formula & space group & case & theory & remark & result \\
\hline
W2NbPt3 & Pm & - & ML-r²SCAN & - & bulk modulus 293 GPa \\
cubic CaSe (calcium selenide) & Fm$\bar{3}$m & point defect Ca$_\text{i}$, in the growth environment that most promotes this defect & ML-r²SCAN+rVV10 with HSE06 band edges & further charges may be stable & formation energy with Fermi level in mid gap 2.16 eV \\
SnGe7P16 & P2/m & Sn and Ge on each other's sites, charge: 0 & ML-r²SCAN+rVV10 & - & energy to exchange two nearby atoms 0.11 eV \\
triclinic GdAm$_2$ScO$_6$ (gadolinium americium scandium oxide) & P1 & (2$\bar{1}$0) facet, from the bulk band edges & ML-HSE & - & ionization potential 5.15 eV \\
monoclinic FePa$_2$S$_6$ (iron protactinium sulfide) & P2$_1$/c & point defect P$_\text{S}$, in the growth environment that most promotes this defect & ML-r²SCAN with HSE06 band edges & further charges may be stable & formation energy with Fermi level in mid gap 1.24 eV \\
monoclinic Pr$_2$(HPO$_3$)$_3$·H$_2$O & P2$_1$/c & point defect Zr$_\text{Pr}$ & ML-HSE & further charges may be stable; 4f levels left out & transition level above valence band (+1/0) 5.03 eV \\
hexagonal V$_2$Cd$_2$Fe$_3$BO$_3$F$_{15}$ & P6$_3$/m & - & ML-r²SCAN, quasi-harmonic to first order & - & mean linear thermal expansion at 300 K by r2SCAN 12.6 10⁻⁶/K \\
cubic ordered Ga$_{0.25}$Al$_{0.75}$N & P$\bar{4}$3m & interstitial aluminum diffusion, ion charge: 3, path: the easiest & ML-r²SCAN on a learned potential's paths & - & migration barrier 2.27 eV \\
triclinic HfZrO$_4$(101) [baddeleyite (-101)] covered by tetragonal MoSi$_2$(110) & - & - & ML-r²SCAN+rVV10 & this method failed a lab check & work of separation 1.47 J/m² \\
triclinic K$_2$W$_3$O$_9$(TeO$_3$) & P$\bar{1}$ & - & ML-r²SCAN & without LO-TO splitting & highest zone-center phonon 989 cm-1 \\
rock-salt LiI(100) covered by orthorhombic PtSi(011) & - & - & ML-r²SCAN+rVV10 & this method failed a lab check & work of separation 0.39 J/m² \\
film of cubic SrN$_2$O$_6$(110) on rhombohedral MoS$_2$(0001) & - & - & ML-r²SCAN+rVV10 with HSE06 band edges & - & valence offset (film less substrate) -3.61 eV \\